SrMgIrO6 in P312, No. 149 by ML-r²SCAN -> bandgap calculated with spin–orbit coupling (SOC) 0.00 eV
K3AgSb4P8O24 in P-62c by ML-HSE06 -> bandgap calculated with spin–orbit coupling (SOC) 4.05 eV
ordered In0.8Ga0.2N in Cmc21, No. 36 by ML-HSE06 -> bandgap calculated with spin–orbit coupling (SOC) 1.03 eV
Cs2AmTeS6 in Fm-3m, No. 225 by ML-r²SCAN -> bandgap calculated with spin–orbit coupling (SOC) 0.00 eV